# Learned estimates of DFT results for materials that may not exist (not simulated directly)

With ML-r2SCAN, we obtain for KLiBeF4 (potassium lithium beryllium fluoride) (space group P63) an estimated bandgap of 7.70 eV.
Calculations on ZrC on top of a-ZrO2 with ML-r2SCAN (remark: a learned potential made the glass) yield an ideal work of separation with unrelaxed surfaces of 2.22 J m⁻².
Calculations on the Tl3POS3 (12-30) surface (space group P63) with ML-r2SCAN+rVV10 yield a surface energy per unit area of 0.26 J m⁻².
Calculations on IrNiTe4 (space group P21/c) with ML-r2SCAN yield a bulk modulus B0 of 88 GPa.
Calculations on Sr4Dy2Sb6S21O (space group Cm) with ML-r2SCAN (remark: without LO-TO splitting) yield a highest-frequency Γ mode without LO–TO splitting of 530 1/cm.
Calculations on Be2TiO4 (beryllium titanium oxide) (space group C2) with ML-HSE06 yield an optical permittivity ε_opt of 3.96.
Calculations on bilayer TiNbTe4 with ML-r2SCAN+rVV10 (remark: this method failed a lab check) yield an energy per unit area required to separate the layers of 0.371 J m⁻².
Calculations on BiHf27Te26 (bismuth hafnium telluride) (space group Amm2) with ML-r2SCAN yield a formation energy of -0.75 eV per atom.
With ML-r2SCAN, we obtain for the (210) facet of Fe-Co compound Fe5Co (space group P4/mmm) a surface energy per unit area of 2.74 J m⁻².
With ML-r2SCAN, we obtain for Ba3B2H6C12N8 (space group Pm) an estimated bandgap of 3.88 eV.
With ML-r2SCAN+rVV10, we obtain for a TiAl(101)/SnO2(110) stack (remark: this method failed a lab check) a reversible work per unit area to separate the interface into two free surfaces of 3.00 J m⁻².
With ML-r2SCAN+rVV10, we obtain for ordered SiSe0.25S1.75 (space group Cccm) a formation energy of -0.68 eV per atom.
Calculations on Lu4TiSn3O14 (lutetium titanium tin oxide) (space group P-6) with ML-r2SCAN yield an average electron effective mass of 0.78 m₀.
Calculations on the (211) facet of Y-Mg-Ga compound Y2MgGa2 (space group P4/mbm) with ML-r2SCAN yield a work function φ of 3.64 eV.
Calculations on WNb on amorphous ZrO2 with ML-r2SCAN (remark: a learned potential made the glass) yield an ideal work of separation with unrelaxed surfaces of 3.29 J m⁻².
With ML-r2SCAN, we obtain for NaTbS2 (space group R-3m) a shear modulus of 33.2 GPa.
With ML-r2SCAN, we obtain for a dilute As solute in Ru (space group P63/mmc) an E_sol relative to the pure solute element of 0.75 eV.
With ML-r2SCAN+rVV10, we obtain for the (221) facet of Ca-Mg-Ru compound Ca4MgRu (space group C2/c) a work function φ of 2.89 eV.
With ML-r2SCAN+rVV10 with HSE06 band edges, we obtain for a Ta(110)/KCl(110) stack a barrier height ΦBn of 1.69 eV.
With ML-r2SCAN, we obtain for the (100) facet of CaMgSi (calcium magnesium silicide) (space group F-43m) a surface energy per unit area of 0.87 J m⁻².
With ML-r2SCAN+rVV10, we obtain for Mo(110) on MoSi2(001) (molybdenum disilicide structure) (remark: this method failed a lab check) a reversible work per unit area to separate the interface into two free surfaces of 4.75 J m⁻².
With ML-r2SCAN, we obtain for the (211) facet of TlAlP2 (thallium aluminum phosphide) (space group I-42d) a surface energy per unit area of 0.81 J m⁻².
Calculations on CdThV2O8 (cadmium thorium vanadium oxide) (space group I-4m2) with ML-r2SCANh yield a formation energy of -2.86 eV per atom.
Calculations on diffusion of interstitial copper in stannite Cu2BeSnS4 (ion charge: 1, path: the easiest) with ML-HSE06 on a learned potential's paths yield an activation barrier for hopping of 0.15 eV.
Calculations on a silver dopant on an indium site in ordered In0.5Ga0.5As (space group P-4m2) (at the chemical potential limit most favorable to the defect) with ML-r2SCAN+rVV10 with HSE06 band edges (remark: further charges may be stable) yield a ΔHf (EF = E_VBM + Eg/2) of 1.42 eV.
With ML-r2SCAN, we obtain for KTlCO3 (space group P-3m1) a hole mass of 2.27 m₀.
Calculations on Ra6SbAs2 (space group C2/m) with ML-r2SCAN yield a formation energy of -0.94 eV per atom.
With ML-r2SCAN+rVV10 with HSE06 band edges, we obtain for a Fm-3m CoSi2(110)/I4/m CsAgO(101) stack (remark: this method failed a lab check) a barrier height ΦBn of 1.66 eV.
Calculations on Si29.6Y4.4O65.9 glass with an ML model of a learned potential yield a dens. of 2.52 g/cm³.
Calculations on the Sc-Ga-Cu-Ag compound Sc3Ga2Cu7Ag25 (space group P-3) with ML-r2SCAN yield an intraband plasma frequency of 4.19 eV.
Calculations on the (230) facet of CsNaLiSb (cesium sodium lithium antimonide) (space group Pmn21) with ML-RPBE yield a DFT (RPBE) adsorption energy for H* of 0.30 eV.
With ML-r2SCAN, we obtain for CaRhAl11 (space group Cmmm) a shear modulus of 43.8 GPa.